A fitted model's guesses for known or invented materials (not calculations):

* monoclinic Li4HgNiS4 (C2/m): ML-HSEsol ε_inf 4.9
* rhombohedral CaHfN2 (R-3m): ML-r²SCAN high-frequency dielectric constant ε∞ (r2SCAN) 8